Values estimated by a neural network for possibly hypothetical materials (not simulated directly)

We ran ML-r2SCAN on PbHf2TiO8 (I-42m) and found that its predicted bandgap is 2.1 eV.

We ran ML-r2SCAN on VWRu2 (P4/mmm) and found that its Drude plasma frequency is 5.6 eV.

When Ba2GdScF10 (Imm2) is calculated with ML-r2SCAN, the static dielectric constant ε0 is 12.

When P42/nmc ZrO2(101) deposited on P21/m HfSe3(001) is calculated with ML-r2SCAN+rVV10 with HSE06 band edges, the ΔEv (film relative to the substrate) is -1.8 eV.